Surrogate-model predictions for known or invented materials

According to ML-r2SCAN+rVV10 with HSE06 band edges, cubic CaSe (100) grown on rhombohedral Y6WO12 (10-11), coincidence cell 2 has a valence band offset E_v(CaSe) − E_v(Y6WO12) of 2.27 eV.
At the ML-r2SCAN+rVV10 with HSE06 band edges level, rhombohedral NaYS2 (0001) grown on cubic LuNiSb (110) shows a valence band offset E_v(NaYS2) − E_v(LuNiSb) of -2.37 eV.
According to ML-r2SCAN+rVV10 with HSE06 band edges, cubic CdF2 (110) grown on tetragonal AlGaAs2 (112) [zincblende (110)] has a valence band offset E_v(CdF2) − E_v(AlGaAs2) of -4.74 eV.
According to ML-r2SCAN+rVV10 with HSE06 band edges, trigonal CaMg2As2 (0001) grown on cubic RuTe2 (100) has a valence band offset E_v(CaMg2As2) − E_v(RuTe2) of 0.71 eV.
According to ML-r2SCAN+rVV10 with HSE06 band edges, cubic PbS (100) grown on orthorhombic Zn2SnO4 (001) [spinel (100)] has a valence band offset E_v(PbS) − E_v(Zn2SnO4) of 2.31 eV.
At the ML-r2SCAN+rVV10 with HSE06 band edges level, rhombohedral RbLuO2 (10-14) grown on orthorhombic GeS (001) shows a valence band offset E_v(RbLuO2) − E_v(GeS) of -1.58 eV.
At the ML-r2SCAN+rVV10 with HSE06 band edges level, R-3c AlF3(01-12) on P4mm BaTiO3(110), fit 2 shows a valence band offset E_v(AlF3) − E_v(BaTiO3) of -3.47 eV.
At the ML-r2SCAN+rVV10 with HSE06 band edges level, P21/c La2Si2O7(001) on I-42d CuInS2(101) shows a valence band offset E_v(La2Si2O7) − E_v(CuInS2) of -2.75 eV.